Estimates, from a fitted model

The standard ML-estimated lowest direct gap of CsTa2PS10 is 2.18 eV.